Estimates from a network trained on simulations for materials that may not exist (not simulated directly)

| Compound | Space group | Theory | P-wave velocity VP [km s⁻¹] |
|---|---|---|---|
| SrRe4Si14Os4 | P4mm, tetragonal | ML-DFT-r2SCAN | 6.41 |
| SbSe2Cl6 | P-1, triclinic | ML-r2SCAN+rVV10 | 2.49 |
| MgRhIn2 | Cmcm, orthorhombic | ML-DFT-r2SCAN | 4.02 |
| K3LiGeO4 | P21/c, monoclinic | ML-DFT-r2SCAN | 4.91 |
| Nd5B4C4S5 | Cmce | ML-r2SCAN+rVV10 | 5.89 |
| CaZr(BS3)2 | R-3 | ML-DFT-r2SCAN | 5.47 |
| Ti6Ir5Ni | C2/m | ML-DFT-r2SCAN | 5.27 |
| Mg15Ga | P-6m2, hexagonal | ML-DFT-r2SCAN | 5.87 |
| Ca2Ge3S8 | R-3m, rhombohedral | ML-r2SCAN+rVV10 | 5.33 |
| SrRh4Ge6 | I-42m, tetragonal | ML-DFT-r2SCAN | 5.26 |
| Dy5AuTl4 | Pnnm, orthorhombic | ML-DFT-r2SCAN | 2.98 |
| NaHf8AgAu2 | Imm2, orthorhombic | ML-DFT-r2SCAN | 3.63 |
| CdIrO3 | P6322, hexagonal | ML-DFT-r2SCAN | 4.92 |
| Sr15Si18Mo6Pd12W10 | P212121, orthorhombic | ML-DFT-r2SCAN | 4.76 |
| Ca4AuAl3 | Pmm2 | ML-DFT-r2SCAN | 4.47 |
| Co8Ni15B6 | Fm-3m, cubic | ML-DFT-r2SCAN | 6.53 |
| MgAl3Zn7Fe5O20 | Imm2, orthorhombic | ML-r2SCAN+U | 7.48 |
| RbRaV3Zn2O11 | Cc, monoclinic | ML-DFT-r2SCAN | 4.05 |
| ScTiCo5Ir3 | P-3m1 | ML-DFT-r2SCAN | 5.01 |
| Sr3Pd2Si9 | Immm | ML-DFT-r2SCAN | 5.77 |
| Sr5Dy8Zn4O21 | I4/m, tetragonal | ML-DFT-r2SCAN | 5.38 |
| RhCu2Au | I4/mmm, tetragonal | ML-DFT-r2SCAN | 4.40 |
| LaScCo2Ge4 | Amm2, orthorhombic | ML-DFT-r2SCAN | 4.99 |
| Dy3Te2H5 | Pnma, orthorhombic | ML-DFT-r2SCAN | 4.04 |
| Mg4(HfN2)N2 | Pnma, orthorhombic | ML-DFT-r2SCAN | 6.52 |
| Sr3CoSn3Ir2 | C2/m, monoclinic | ML-DFT-r2SCAN | 3.54 |
| ScZnPdGa | F-43m, cubic | ML-DFT-r2SCAN | 4.53 |
| Ti3Pt3Bi2 | R32, rhombohedral | ML-DFT-r2SCAN | 3.86 |
| Ba3TeSe2 | P-3m1, trigonal | ML-r2SCAN+rVV10 | 3.66 |
| Ca2AgGa3 | Fmmm, orthorhombic | ML-DFT-r2SCAN | 4.44 |
| YV3Si4Mo3 | I4mm, tetragonal | ML-DFT-r2SCAN | 6.99 |
| Bi5YPd4 | P4/mmm, tetragonal | ML-DFT-r2SCAN | 3.12 |